Estimated by a model fitted to DFT

With ML-HSE06, we obtain for a Pd-vacancy complex in silicon a binding energy (energy released on pairing) for Pd(Si)^0 + V(Si)^- ⇌ (Pd(Si)–V(Si))^- of 3.07 eV.

Calculations on a complex of a F atom occupying a Te lattice site and an As atom occupying a Cd lattice site in cadmium telluride with ML-HSE06 (remark: shallow levels aren't counted) yield a (0/2+) CTL below the CBM of 0.71 eV.

Calculations on a complex of a vacancy on the O sublattice and a Se atom occupying an O lattice site in magnesium oxide with ML-predicted HSE06 (remark: shallow levels aren't counted) yield a (2+/3+) CTL above the VBM of 0.34 eV.

With ML-predicted HSE06, we obtain for a complex of a Si atom occupying a B lattice site and a Ca atom occupying a B lattice site in c-boron nitride a binding energy (energy released on pairing) for Ca(B)^0 + Si(B)^+ ⇌ (Ca(B)–Si(B))^+ of 0.31 eV.

Calculations on a complex of a Na atom occupying a Cu lattice site and an Al atom occupying a Cu lattice site in cuprous oxide (Pn-3m, cubic) with ML-predicted HSE06 yield a binding energy (energy released on pairing) for neutral pair from neutral constituents of 0.09 eV.

With ML-predicted HSE06, we obtain for a complex of an interstitial Cu atom and a Zn atom occupying a Zr lattice site in monoclinic zirconia (remark: shallow levels aren't counted) a (0/+) CTL above the VBM of 1.08 eV.

Calculations on a complex of a Si atom occupying a Ti lattice site and a La atom occupying a Ti lattice site in rutile titanium dioxide (P42/mnm, tetragonal) with estimated HSE06 yield a binding energy (energy released on pairing) for neutral pair from neutral constituents of 0.4 eV.

With ML-estimated HSE06, we obtain for Al on Si's site next to Ca on Si's site in alpha-quartz SiO2 (P3221) a binding energy (energy released on pairing) for Al(Si)^- + Ca(Si)^0 ⇌ (Al(Si)–Ca(Si))^- of 0.98 eV.

Calculations on F(i) diffusion in gallium phosphide (+1 charge state) with ML-r2SCAN yield a migration barrier of 1.52 eV.

With ML-predicted HSE06, we obtain for a complex of a S atom occupying a Te lattice site and a F atom occupying a Te lattice site in zinc telluride (remark: shallow levels aren't counted) a (-/+) CTL above the VBM of 1.55 eV.

Calculations on a complex of a Li atom occupying an In lattice site and a Be atom occupying an In lattice site in bixbyite indium oxide with surrogate HSE06 yield a binding energy (energy released on pairing) for EF at midgap of 0.92 eV.

Calculations on a complex of a Na atom occupying a Zn lattice site and a Ga antisite on the Zn site in IGZO (P2/m, monoclinic) (chemically ordered alloy) with ML-estimated HSE06 yield a binding energy (energy released on pairing) for Ga(Zn)^+ + Na(Zn)^- ⇌ (Ga(Zn)–Na(Zn))^0 of 0.45 eV.